Approximate values from a learned model for materials that may not exist (not calculations)

* a-SiO₂/crystalline AlTa interface: ML-DFT-r2SCAN (remark: a learned potential made the glass; this method failed a lab check) effective work function 4.0 eV
* Na₆CaBr₈ in P1, #1: ML-DFT-r2SCAN κL (avg., isotopically pure, 300 K, r2SCAN-BTE) 0.7 W/mK
* AuF₂ in I4/mmm, #139: ML-r2SCAN+rVV10 E_f -0.9 eV per atom
* ZrSi₂SnO₈ in P3̄m1, #164, Oᵢ diffusion, path: the easiest: ML-r2SCAN on a learned potential's paths migration barrier 1.4 eV
* Pt₂Bi₃ in R3̄, #148: ML-DFT-r2SCAN bulk elastic modulus 87 GPa
* RuGeP in P2/m: ML-r2SCAN+rVV10 predicted bandgap energy 0.0 eV
* CsCaSiO₃(OH) in P2₁, #4: ML-r2SCANh total (electronic + ionic) dielectric constant 8
* amorphous C₃₂H₆₈ (ρ = 1.715 g/cm³): ML-r2SCAN+rVV10 (remark: a learned potential made the glass) energy of formation -0.3 eV per atom
* Sr₃Ge₂ in Cmcm, #63, (1 1 0) surface plane: an ML model of the study of adsorption in HSE06 (starting from r2SCAN's structures) HSE06 adsorption energy of OH -2.0 eV
* Fm-3m Al(111) on P-3m1 SnS2(0001): ML-r2SCAN+rVV10 with HSE06 band edges (remark: this method failed a lab check) electron Schottky barrier 0.7 eV
* Be₂SnGeP₄ in Pmn2₁, #31: ML-HSEsol ε∞ 9
* LuCsV₂O₇ in C2, #5: ML-DFT-HSE06 predicted bandgap energy 4.7 eV
* CsGd₇Ta₄Nb₄O₂₄ in P4mm, #99: ML-DFT-r2SCAN bulk elastic modulus 137 GPa
* amorphous Sb₂₆Se₃₆S₃₈ (at.%): ML-r2SCAN+rVV10 (remark: a learned potential made the glass) energy of formation -0.1 eV per atom
* Nb4VO5 in P4mm: ML-r2SCAN+U bulk elastic modulus 235 GPa
* SrCuAgSn₂ in P4/nmm, #129, (1 0 0) surface plane: ML-DFT-r2SCAN work function φ 3.9 eV
* amorphous Pb70Sn16Co14 oxide: ML-r2SCAN+rVV10 (remark: a learned potential made the glass) energy of formation -1.4 eV per atom
* MgIn2Ga6Hg2S13 in R3: ML-r2SCAN+rVV10 E_f -0.8 eV per atom
* amorphous La45Zr28Y27 oxide: ML-DFT-r2SCAN (remark: a learned potential made the glass) static dielectric constant ε0 23
* amorphous Al92Y8 oxynitride with 34% N: an ML model of a learned potential mass density ρm 3.2 g/cm3
* TiNb₄In₂Mo in Cmcm, #63: ML-DFT-r2SCAN modulus of rigidity (G) 46 GPa
* amorphous Si64Al24Ti12 oxide: ML-DFT-r2SCAN (remark: a learned potential made the glass) ΔEf -3.0 eV per atom
* Zr₂NbSeI₄Cl₃ in P3m1, #156: ML-r2SCAN+rVV10 E_f -1.4 eV per atom
* In₆S₇ in P2₁/m, #11, substitutional fluorine impurity at the sulfur site, at the chemical potential limit most favorable to the defect: ML-r2SCAN with HSE06 band edges (remark: further charges may be stable) midgap formation energy 0.6 eV